Rough figures, taken from calculations and perturbed at random

Formula & Symmetry & Case & Theory & Remark & Result \\
\hline
BN & F-43m & O substituting for N next to the C_B substitutional defect & approximate HSE06 & - & E(0/-1) − E_VBM 5.51 eV \\
beta-Ga2O3 & - & V_Ga vacancy & approximate HSE06 & the host may rearrange around v_Ga(-2); v_Ga can rearrange into a lower defect & location of ε(-2/-3) above the valence band edge 2.03 eV \\
β-Si3N4 & P63/m & Al on Si's site next to Al on Si's site & approximate HSE06 & - & ε(-1/-2) − E_V 1.25 eV \\
quartz-type GeO2 & - & Al_Ge-Hf_Ge complex & approximate HSE06 & - & 0/-1 level, VBM-referenced 1.58 eV \\
4H-SiC & P63mc & nearest-neighbour configuration of one Mg atom in place of a host Si atom and the Si-on-C substitution & approximate HSE06 & - & thermodynamic charge transition level (0/-1) from the valence band 1.2 eV \\
monoclinic HfO2 & - & complex of a Ba atom occupying a Hf site and a Sn_Hf substitution & approximate HSE06 & - & -1/-2 level, VBM-referenced 1.37 eV \\
monoclinic ZrO2 & P21/c & N_O-Ti_Zr pair & approximate HSE06 & - & +2/-1 level, VBM-referenced 1.76 eV \\
InGaZnO4 & P2/m & missing Zn atom beside Sn on the Ga site, an ordered alloy & approximate HSE06 & the host may rearrange around Sn_Ga–v_Zn(+2); a lower state of Sn_Ga–v_Zn(+2) may be missing & transition level above valence band (+2/-1) 1.14 eV \\
wurtzite GaN & P63mc & Fe on Ga's site next to In on Ga's site & approximate HSE06 & - & transition level above valence band (+1/0) 0.12 eV \\
α-quartz SiO2 & - & complex of the Mg-on-Si substitution and Ge at a site normally held by Si at nearest-neighbour separation & approximate HSE06 & - & thermodynamic -1/-2 level above the valence band 3 eV \\
zinc-blende CdTe & - & P in place of one Te atom paired with a Cd vacancy & approximate HSE06 & the host may rearrange around P_Te–v_Cd(-1); P_Te–v_Cd can rearrange into a lower defect & transition level for -1/-2 relative to the VBM 0.88 eV \\
α-Al2O3 & R-3c & complex of substitutional zinc on the aluminum sublattice and a V_Al vacancy & approximate HSE06 & Zn_Al–v_Al(+2) can rearrange into a lower defect; Zn_Al–v_Al(+1) can rearrange into a lower defect; Zn_Al–v_Al can rearrange into a lower defect & +2/+1 charge-state transition energy above the VBM 0.84 eV \\
wurtzite AlN & P63mc & Sc on Al's site next to a vacancy of Al & approximate HSE06 & Sc_Al–v_Al can rearrange into a lower defect & -2/-3 ionization level above the VBM 2.74 eV \\
zinc-blende InP & - & phosphorus in place of one indium atom & approximate HSE06 & - & transition level above valence band (+1/0) 1.23 eV \\
anatase TiO2 & I41/amd & substitutional aluminum on the titanium sublattice next to magnesium replacing a titanium atom & approximate HSE06 & the host may rearrange around Al_Ti–Mg_Ti(0) & 0/-3 level, VBM-referenced 1.64 eV \\
zinc-blende GaAs & - & one Ga atom in place of a host As atom as a nearest neighbour of Sn on the Ga sublattice & approximate HSE06 & Ga_As–Sn_Ga(+1) can rearrange into a lower defect; Ga_As–Sn_Ga(0) can rearrange into a lower defect & thermodynamic +1/0 level above the valence band 0.02 eV \\
rhombohedral perovskite LaAlO3 & - & Sr_La-V_La complex & approximate HSE06 & Sr_La–v_La(-2) has rearranged away from the named sites; the host may rearrange around Sr_La–v_La(-2) & (-2/-3) level measured from the valence band maximum 0.75 eV \\
diamond cubic Si & - & H interstitial and one Ag atom in place of a host Si atom side by side & approximate HSE06 & at or just beyond a band edge in HSE06 & transition level above valence band (+2/+1) -0.06 eV \\
orthorhombic Si2N2O & - & nearest-neighbor pair of a H_i interstitial and a B_Si substitution & approximate HSE06 & - & ε(+1/0) − E_V -0.02 eV \\
hexagonal La2O3 & - & Sr on La's site & approximate HSE06 & - & ε(0/-1) above the valence band maximum 0.45 eV \\
Cu2O & Pn-3m & H interstitial and the H_i defect on neighbouring sites & approximate HSE06 & the host may rearrange around H_i–H_i(-2) & 0/-2 level, VBM-referenced 1.71 eV \\
cubic diamond (C) & - & B on the C sublattice in the first coordination shell of the C monovacancy & approximate HSE06 & - & energy of the +1/0 transition above the valence band top 0.91 eV \\
germanium & - & 1NN complex of an interstitial F atom with an extra O atom between lattice sites & approximate HSE06 & - & transition level above valence band (+1/-1) 0.39 eV \\